Estimated by a model fitted to DFT

β-Ga2O3, In_Ga-Sr_Ga pair by estimated HSE06 -> binding energy at E_F = the host's own trapped hole's level 0.02 eV
polar orthorhombic HfO2, Lu at a site normally held by Hf as a nearest neighbour of C at a site normally held by O by ML-predicted HSE06 -> binding energy with pair and constituents neutral 2.88 eV
quartz-type GeO2, Nb_Ge-Cu_i complex by ML-HSE06 -> binding energy for E_F pinned at mid-gap -0.49 eV
rutile SnO2 in P42/mnm, Sc_Sn-W_Sn complex by ML-HSE06 -> binding energy (positive if they attract) (Fermi level at the conduction band's bottom) 0.63 eV
zinc-blende InP in F-43m, interstitial Mn atom immediately neighbouring F substituting for P by surrogate HSE06 -> complex binding energy with E_F at mid-gap 0.39 eV
zinc-blende GaAs, Ca on Ga's site next to Ga on As's site by ML-predicted HSE06 -> neutral binding energy 0.92 eV
β-Si3N4, substitutional C on the Si site and the C_Si substitutional defect side by side by ML-estimated HSE06 -> pair binding energy at total charge -1 1.15 eV
α-quartz SiO2, As on O's site next to interstitial H by ML-predicted HSE06 -> neutral binding energy 4.63 eV